All values below are estimates from a machine-learned model of what the named method would give, not calculations or measurements. Some random noise has been added.

Going by ML-predicted r2SCAN, the segregation energy (negative when the best interface site is more stable than a site inside the semiconductor) for an extra Nb atom between lattice sites at the boundary between SiGe3(001) and a film of amorphous Hf0.7Ga0.3O1.85 (remark: an idealized interface; a learned potential made the glass) should be -1.4 eV.
With exchange and correlation described by ML-predicted r2SCAN+rVV10, the work of separation for an overlayer of Al3Sc(111) on TiSi2(010) (C49 structure) with H at an areal density of 9.7 nm^-2 at the buried interface (remark: this method has passed no lab check, and failed one on pairs that react) is about 1.58 J/m2.
The ML-predicted r2SCAN best-site segregation energy (interface minus semiconductor interior) for interstitial Au in the interfacial region of Ru2Si/SiGe(001) (remark: an idealized interface) is -1.7 eV.
For the complex formed when a single Mn interstitial joins the C3V cluster in Si, the sequential binding energy (energy with which the preformed neutral cluster holds one further neutral interstitial) at the ML-predicted HSE06 level of theory is 2.97 eV.
For a single In atom replacing Si where V2B3 meets Si(001) (remark: an idealized interface), ML-predicted r2SCAN gives the segregation energy (minimum dopant energy over interface sites minus its energy within the semiconductor) as -1.2 eV.
For reference, the ML-predicted r2SCAN dopant segregation energy (positive if the dopant prefers the semiconductor interior to every interface site) for Mo on Si(110) with As substituting for Si at the interface (remark: an idealized interface) is -0.7 eV.
Evaluating the trap binding energy (last interstitial only, all species neutral, positive if trapped) for one F atom in an interstitial position added to the vacancy-centred As2V cluster in silicon with ML-predicted HSE06 gives 2.4 eV.
ML-predicted r2SCAN puts the segregation energy (final minus initial energy as the dopant leaves the semiconductor interior for the best interface site) for the Na (bcc)/SiGe(110) interface with interstitial Zr (remark: an idealized interface) at about -1.20 eV.
